Estimated by a model fitted to DFT

bcc tungsten (110) covered by zirconium monotelluride (10-10); ML-estimated r²SCAN+rVV10; ideal work of separation 1.8 J m⁻²
KLaO2 (0001) covered by platinum(II) sulfide (110); ML-estimated r²SCAN+rVV10; ideal work of separation 0.6 J m⁻²
Cmcm BaPd(010) on P21/c Ba2Bi2O5(100); ML-estimated r²SCAN+rVV10 (remark: this method failed a lab check: work of separation); ideal work of separation 0.7 J m⁻²
TaNi2 (110) covered by diiridium phosphide (100); ML-estimated r²SCAN+rVV10; ideal work of separation 5.6 J m⁻²
Pnma Cr3C2(100) on Pm-3m Ti3AlN(100); ML-estimated r²SCAN+rVV10; ideal work of separation 4.6 J m⁻²
aluminum (100) covered by Nb4O5 (100); ML-estimated r²SCAN+rVV10; ideal work of separation 2.7 J m⁻²
RbSmSe2 (0001) covered by vanadium (111); ML-estimated r²SCAN+rVV10 (remark: this method failed a lab check: work of separation); ideal work of separation 0.5 J m⁻²
Pm-3m CsPbBr3(110) on F-43m CdTe(110); ML-estimated r²SCAN+rVV10; ideal work of separation 0.3 J m⁻²
dinickel silicide (100) covered by trinickel silicide (110); ML-estimated r²SCAN+rVV10; ideal work of separation 5 J m⁻²
silver aluminum sulfide (101) covered by tungsten diphosphide (111); ML-estimated r²SCAN+rVV10 (remark: this method failed a lab check: work of separation); ideal work of separation 1.2 J m⁻²
scandium (0001)/Zr-terminated zirconium tin carbide (0001) interface; ML-estimated r²SCAN+rVV10 (remark: this method has passed no lab check, and failed one on pairs that react); ideal work of separation 3 J m⁻²
niobium carbide (100) covered by zinc (10-10); ML-estimated r²SCAN+rVV10; ideal work of separation 1.5 J m⁻²
CaGeN2 (110) covered by molybdenum (110); ML-estimated r²SCAN+rVV10 (remark: this method failed a lab check: work of separation); ideal work of separation 2.7 J m⁻²
F-43m AlSb(100) on Pbcn Rh2S3(100); ML-estimated r²SCAN+rVV10; ideal work of separation 2 J m⁻²
zirconium disilicide (010) covered by FeNi3 (111); ML-estimated r²SCAN+rVV10; ideal work of separation 4.7 J m⁻²
niobium monoboride (010) covered by ScNi2 (110); ML-estimated r²SCAN+rVV10; ideal work of separation 5.1 J m⁻²
arsenic triselenide (010) covered by V3B2 (100); ML-estimated r²SCAN+rVV10 (remark: this method failed a lab check: work of separation); ideal work of separation 3 J m⁻²
MnIr (112) covered by Fe3Al2Si4 (021); ML-estimated r²SCAN+rVV10; ideal work of separation 4.1 J m⁻²
indium arsenide (111)A covered by aluminum antimonide (111)A; ML-estimated r²SCAN+rVV10; ideal work of separation 1.5 J m⁻²
dimolybdenum nitride (101) covered by vanadium dihydride (110); ML-estimated r²SCAN+rVV10; ideal work of separation 4 J m⁻²
strontium pyroborate (001) covered by zirconium dodecaboride (110); ML-estimated r²SCAN+rVV10 (remark: this method failed a lab check: work of separation); ideal work of separation 1.6 J m⁻²
silver chloride (100) covered by LiGa (100); ML-estimated r²SCAN+rVV10 (remark: this method failed a lab check: work of separation); ideal work of separation 1.2 J m⁻²
I4/mcm Mo2B(001) on P4/mbm V3B2(201); ML-estimated r²SCAN+rVV10; ideal work of separation 5.7 J m⁻²
Pm-3m KTaO3(110) on P63/mmc TlInS2(10-12); ML-estimated r²SCAN+rVV10; ideal work of separation 0.9 J m⁻²